Ta<sub>2</sub>MnCaN<sub>4</sub> [P-6m2] was studied in ML-DFT-r2SCAN, where its E<sub>f</sub> equals -1.15 eV/atom. Within ML-DFT-HSE06, ordered Al<sub>0.5</sub>In<sub>0.25</sub>Ga<sub>0.25</sub>Si<sub>0.5</sub>Ge<sub>0.5</sub>S<sub>2</sub> [P4/nmm] is found to have an optical permittivity ε<sub>opt</sub> of 7.72. Within ML-r2SCAN+rVV10 with HSE06 band edges, Fm-3m KCl(100) on P41212 TeO2(110) is found to have a ΔE<sub>v</sub> (film relative to the substrate) of -0.83 eV. amorphous Zr<sub>21.3</sub>Al<sub>13.3</sub>Y<sub>4.2</sub>La<sub>2.9</sub>O<sub>28.6</sub>N<sub>29.7</sub> was studied in ML-DFT-r2SCAN (remark: a learned potential made the glass), where its static relative permittivity equals 22.0.